Estimates, from a fitted model

For each compound: ML-estimated Debye characteristic temperature [K]; ML-estimated melting temperature [K]; ML-estimated bulk modulus K [GPa]
Ho4Ni2C5 393 1905 141
Si41Mo8 690 1663 159
bismuth monosulfide (BiS) 165 959 40.1
TaTe0.4Se1.6 178 1540 48.4
Li2GaCo 365 940 62
Ba0.85Sr0.15Pb3 130 1014 34.2
HoSc3Ru2 267 1521 96
Ca2CuTe0.44W0.56O6 454 1806 135
Ga0.01Ni0.6Sn0.19Au0.2 (space group P6_3/mmc, hexagonal) 266 1265 162
LaPt4P12 392 1587 164
Nb0.46Mo0.54 375 2504 219
SiPd2Ga 277 1172 151
Lu2Pd2Sn (space group P4/mbm, tetragonal) 208 1637 101
LiNd2SO6 417 1601 105
TmLaAs (space group I4/mmm) 239 2075 69
Sc0.3Ga0.7N (space group P6_3mc, hexagonal) 570 2078 168
Ca0.9Pr0.1Fe2As2 260 1444 66
BaHoCuSe3 222 1558 50.1
YbRu2 225 1776 171
La0.96Be0.04Cu0.4Te2 212 1501 53
BaGdGe 195 1622 39.5
Ce3As4Pt3 245 1726 104
Sr2Cd2As3 242 1472 49.4
Cd2CuO3 331 1428 131
lutetium(III) selenide (Lu2Se3) 216 2003 55
Sn0.92S0.8Se0.2Pb0.08 209 975 36.5
Na3CaCu2P3 345 1138 46.7
Pd17Te15 210 1151 95
CeMn2Sn1.68Ge0.32 (space group I4/mmm) 274 1461 70
P3Ru7 353 1763 257
NiAs3 328 1014 109
CaMn2 328 1289 59